Surrogate-model predictions

Compound  Method  Remark  Result
R$\bar{3}$m HgIn(11$\bar{2}$0) on a Pm$\bar{3}$m Na$_{3}$OCl(110) substrate  estimated r²SCAN+rVV10  this method failed a lab check: work of separation  work of separation (WoS) 0.9 J m⁻²
Pnma TiB(001) on a Fm$\bar{3}$m ZrO$_{2}$(110) substrate  estimated r²SCAN+rVV10  this method failed a lab check: work of separation  work of separation (WoS) 2.4 J m⁻²
Fm$\bar{3}$m NaBr(100) on a P6$_{3}$/mmc CaIn$_{2}$P$_{2}$(10$\bar{1}$0) substrate  estimated r²SCAN+rVV10  -  work of separation (WoS) 0.3 J m⁻²
R$\bar{3}$c LaCuO$_{3}$(11$\bar{2}$0) on a Pm$\bar{3}$m TmIn$_{3}$(110) substrate  estimated r²SCAN+rVV10  -  work of separation (WoS) 3.7 J m⁻²
P$\bar{3}$m1 SrMg$_{2}$As$_{2}$(0001) on a F$\bar{4}$3m InAs(111)A substrate  estimated r²SCAN+rVV10  -  work of separation (WoS) 0.9 J m⁻²
HfGeO$_{4}$(112) (scheelite structure)–Al(111) interface  estimated r²SCAN+rVV10  this method failed a lab check: a work of adhesion's change between two substrates  interfacial cleavage energy 2 J m⁻²
Fm$\bar{3}$m ScSb(100) on an I$\bar{4}$ ZnGa$_{2}$Te$_{4}$(100) substrate  estimated r²SCAN+rVV10  this method failed a lab check: work of separation  work of separation (WoS) 0.4 J m⁻²
TaN-terminated Ta$_{2}$N(10$\bar{1}$1) (ε-Fe2N structure)–Al(111) interface  estimated r²SCAN+rVV10  this method has passed no lab check, and failed one on pairs that react  interfacial cleavage energy 2.4 J m⁻²
Cmcm Fe$_{3}$Al$_{2}$Si$_{4}$(021) on a Cmcm Sr$_{2}$Ta$_{2}$O$_{7}$(010) substrate  estimated r²SCAN+rVV10  this method failed a lab check: work of separation  work of separation (WoS) 0.9 J m⁻²
P4$_{2}$/mnm TaO$_{2}$(100) on a R$\bar{3}$m MgB$_{9}$N(01$\bar{1}$5) substrate  estimated r²SCAN+rVV10  this method failed a lab check: work of separation  work of separation (WoS) 1.6 J m⁻²
Pmn2$_{1}$ Cu$_{2}$CdSiS$_{4}$(110) on a P6$_{3}$/mmc MnTe(10$\bar{1}$2) substrate  estimated r²SCAN+rVV10  -  work of separation (WoS) 0.5 J m⁻²
P4/nmm PrOI(001) on a Fm$\bar{3}$m RbCl(100) substrate  estimated r²SCAN+rVV10  -  work of separation (WoS) 0.2 J m⁻²
P6$_{3}$/mmc Os(10$\bar{1}$1) on a Pnma Ni$_{2}$Si(100) substrate  estimated r²SCAN+rVV10  -  work of separation (WoS) 4.7 J m⁻²
Fm$\bar{3}$m Pd(100) on a R$\bar{3}$m TlSbTe$_{2}$(01$\bar{1}$2) substrate  estimated r²SCAN+rVV10  this method failed a lab check: work of separation  work of separation (WoS) 2.5 J m⁻²
Fd$\bar{3}$m ZnRh$_{2}$O$_{4}$(100) on a P6$_{3}$mc InN(11$\bar{2}$0) substrate  estimated r²SCAN+rVV10  -  work of separation (WoS) 2.7 J m⁻²
Pnma Sr$_{3}$SiO(010) on an I4/mmm Ca$_{4}$As$_{2}$O(001) substrate  estimated r²SCAN+rVV10  -  work of separation (WoS) 0.9 J m⁻²